According to ML-r²SCAN, a (001)-oriented ScCoZn surface in No. 63 has a surface formation energy of 1.64 J/m^2.
At the ML-r2SCAN+D3 level, amorphous GeSiTeSe (atomic ratio Ge:Si:Te:Se = 11:12:30:47) (remark: a learned potential made the glass) shows a formation energy E_f of -0.14 eV per atom.
At the ML-r²SCAN level, Rb2K2Sb2O5 in No. 8 shows a hole effective mass mh* of 4.5 m₀.
According to ML-r2SCAN+rVV10, a (001)-oriented C18H13ClN2O surface in No. 2 has an E_vac − E_VBM of 5.23 eV.
At the ML model of the study of adsorption in HSE06+D4 (starting from r2SCAN's structures) level, a (100)-oriented elemental iron surface in No. 225 shows a N adsorption energy (HSE06+D4) of -1.28 eV.
According to ML-r2SCAN+rVV10, F-43m BAs(110) on I-42d ZnSiAs2(110) (remark: this method failed a lab check) has an ideal work of separation (W_sep) of 1.34 J/m^2.
According to ML-HSE, Ge3Pd3O8 in No. 135 has a predicted energy band gap of 2.16 eV.
According to ML-r2SCAN with HSE06 band edges, P_{In} in indium(III) phosphide in No. 216 (at the defect's most favorable μ limit) (remark: further charges may be stable) has a defect formation energy with EF halfway between the VBM and CBM of 1.55 eV.
According to ML-DD-RSH-CAM, P_{In} in In4As3P in No. 215 (remark: further charges may be stable) has a (0/+) defect level above the top of the valence band of 0.73 eV.
At the ML-r²SCAN level, Fe3Co4Ga in No. 229 shows a plasma energy of 5.71 eV.
At the ML-r²SCAN level, a ScB2/AlAs(110) stack shows an interface energy of 1.21 J/m^2.
At the ML-r²SCAN level, the (061) surface of Ta4Ga2C in Pbam shows a workfunction of 4.15 eV.